Estimates, from a fitted model

# ML-estimated band gap [electronvolts]; ML-estimated melting point [K]; ML-estimated mean atomic volume [Å³]
CsSmCdSe2.82O0.18: 2.46, 1374, 31.1
Na2V0.04Ge0.96O3: 4.22, 1293, 13.88
Zn1.52Cd1.48P2: 0.99, 1165, 20.4
C0.4O0.6: 4.64, 343, 12.28
Fe1.44Ga1.56S4: 1.64, 1313, 18.59
Ba4Tl0.24Ga5Cu0.76Se12: 1.87, 1262, 28.0
Rb2RuCl6: 1.71, 742, 27.0
Ge(Zn2S3)2 [Cc, no. 9]: 3.11, 1443, 20.3